| crystal | symmetry | theory | modulus of rigidity [GPa] |
|---|---|---|---|
| monoclinic Sc6AuAl3 | #11 | ML-r2SCAN | 40.6 |
| trigonal La6Mg4In2As2Pt | #156 | ML-r2SCAN | 28.4 |
| monoclinic Ti4Ta2Zn3C3 | #15 | ML-r2SCAN | 99 |
| orthorhombic Ba2La2InGaSe6 | #35 | ML-r2SCAN+rVV10 | 20.9 |
| monoclinic SrV2O5 | #15 | ML-r2SCAN | 38.8 |
| rhombohedral V2IrAl3 | #166 | ML-r2SCAN | 103 |
| monoclinic PbB2Br8 | #15 | ML-r2SCAN+rVV10 | 5.4 |
| rhombohedral Mg2OsRh3 | #166 | ML-r2SCAN | 75 |
| Sn3O2F2 | Pnma | ML-r2SCAN+rVV10 | 14.6 |
| tetragonal Fe2Ni3Zn | #123 | ML-r2SCAN | 78 |
| monoclinic Rb5Gd2Sc3O10 | #13 | ML-r2SCAN+rVV10 | 55 |
| monoclinic LaY5Sb6 | #12 | ML-r2SCAN+rVV10 | 38.9 |